Surrogate-model predictions

The nearest-neighbour configuration of the Si-on-O substitution and the Nb-on-Hf substitution in ferroelectric orthorhombic HfO2 was studied in ML-estimated HSE06 (remark: shallow levels aren't counted), where its transition level for +3/+1 relative to the VBM equals 2.78 eV.